| Compound | Symmetry | Case | Functional | Remark | Result |
|---|---|---|---|---|---|
| I4/mmm SrGa4(101) on C2/m As2Te3(100) | - | - | ML-r2SCAN+rVV10 with HSE06 band edges | this method failed a lab check | φBn 0.2 eV |
| tetragonal Lu2 O4 Zn1 | P4_2/mnm | - | ML-r2SCAN, quasi-harmonic to first order | - | mean linear thermal expansion coefficient at 300 K from r2SCAN 6 10⁻⁶/K |
| I4/mcm Zr2Ni(110) on P6_3/mmc BN(0001) | - | - | ML-r2SCAN+rVV10 with HSE06 band edges | this method failed a lab check | φBn 1.7 eV |
| monoclinic Ga1 Lu3 O9 Si1 Sr1 | P2_1/c | - | ML-DFT (r2SCAN) | without LO-TO splitting | highest-frequency Γ mode without LO–TO splitting 969 cm^-1 |
| amorphous Hf51La37Zr12 oxynitride with 61% N | - | - | ML-r2SCAN+rVV10 | a learned potential made the glass | Young modulus 113 GPa |
| AgRaPO4 | P31c | - | ML-DFT (r2SCAN) | without LO-TO splitting | highest-frequency Γ mode without LO–TO splitting 1049 cm^-1 |
| hexagonal ordered W0.5Mo0.5TeSe | P-6m2 | vacant molybdenum site | ML-hybrid DFT (HSE06) | further charges may be stable | (0/-1) acceptor level above the valence band 0.8 eV |
| a-H5N42Ti53 (3.420 g/cc) | - | - | ML-DFT (r2SCAN) | a learned potential made the glass | static dielectric constant ε0 15 |